Estimates, from a fitted model

For each compound: ML-estimated Debye temperature θ_D [K]; ML-estimated melting point [K]
Sr$_{2}$Cu$_{0.97}$Fe$_{0.03}$O$_{3}$ (Immm, orthorhombic) = 437, 2000
Zr$_{15}$Os$_{3}$O$_{14}$ = 431, 2400
Ce$_{3}$Ni$_{4}$Si$_{4}$ = 322, 1600
Tm$_{2}$Ta$_{2}$C$_{3}$ = 402, 2800
GaGd$_{2}$ (Pnma, orthorhombic) = 215, 1400
YV$_{6}$O$_{6}$ (P6/mmm, hexagonal) = 561, 2200
Fe$_{6}$Mo$_{6}$C = 464, 1800
YGaCd (P6$_{3}$/mmc, hexagonal) = 323, 1400
MgCo2As2 = 317, 1300
PtBe$_{4}$H = 575, 1700
GaBrTe = 161, 850
SmS$_{0.25}$Te$_{2.75}$ = 182, 1400
Sr2CuTe0.42W0.58O6 = 388, 1800
Ti$_{3}$S$_{4}$ = 469, 1700
Pt$_{7}$Sr$_{2}$ = 231, 2000
NaZrCuSb$_{3}$ = 220, 1100
Cs$_{1.4}$Rb$_{0.6}$ = 43.7, 310
TbRu2SiC = 357, 2000
CaBe$_{13}$ = 1061, 1700
Cs$_{8}$SiS$_{6}$ (Pna2$_{1}$, orthorhombic) = 128, 970
MnY4H6 = 430, 1400
SmCuSb$_{1.95}$P$_{0.05}$ = 217, 1400
Mn5Ge3B = 445, 1300
Zr$_{3}$SiC$_{2}$ = 595, 2700
Cu$_{2}$CeIrO$_{6}$ = 362, 1500
FeSn$_{2}$Rh$_{2}$ = 280, 1400
LaTa = 159, 1700
Ir$_{7}$Nb$_{3}$ = 403, 2600
Co$_{2}$O$_{3}$ = 619, 1800
Mo$_{3}$Ge$_{7}$ = 506, 1700
Ta$_{0.97}$Zr$_{0.03}$ = 258, 3100
SiYb2 = 201, 1500